RaCdSiTe4(3 1 1) in #40, from the bulk band edges by ML-r2SCAN+rVV10 -> valence band maximum below the vacuum level 5.29 eV
Ta2MnAl5Os2 in #164 by ML-r2SCAN -> resistivity ρ at 300 K 48 uOhm cm
amorphous 75.4ZnO·19.8Ga2O3·4.8SiO2 by ML-r2SCAN (remark: a learned potential made the glass) -> ε_s 11.7
amorphous Zr47Hf29Lu15Y9 oxide by ML-r2SCAN+rVV10 (remark: a learned potential made the glass) -> E_form -3.73 eV atom⁻¹
SrAlGaAs2O in #129 by ML-r2SCAN (remark: without LO-TO splitting) -> maximum zone-center phonon frequency (no LO-TO splitting) 617 cm^-1
strontium sulfide (100)/Sr4As2O (001) by ML-r2SCAN+rVV10 (remark: this method failed a lab check) -> work per unit area to separate the interface into two free surfaces 0.71 J m⁻²
a-Ga4Se61S35 by ML-HSE06 (remark: a learned potential made the glass) -> estimated band gap excluding tail states 2.32 eV
AlNbO3 in #2 by ML-r2SCAN -> electron band mass 1.86 mₑ